At the ML-r²SCAN level, Ti3N (P3m1) shows a cohesion energy of 5.82 eV/atom.

According to ML-r²SCAN+rVV10, SbFePCl13 (Cmc2_1, No. 36) has a cohesion energy of 2.79 eV/atom.

At the ML-r²SCAN level, MgGaGeN3 (P3m1) shows a cohesion energy of 4.42 eV/atom.

According to ML-r²SCAN, La3Am2Pd5O15 (Pmn21) has a cohesion energy of 5.33 eV/atom.

According to ML-r²SCAN+rVV10, CdMg3Te4 (Cmmm, No. 65) has a cohesion energy of 2.94 eV/atom.

At the ML-r²SCAN level, InCu3Ca4 (Pmm2, No. 25) shows a cohesion energy of 2.96 eV/atom.

At the ML-r²SCAN level, YHg3N3 (P-62m, No. 189) shows a cohesion energy of 2.84 eV/atom.

At the ML-r²SCAN+rVV10 level, PdMgLa (P-62m, No. 189) shows a cohesion energy of 4.14 eV/atom.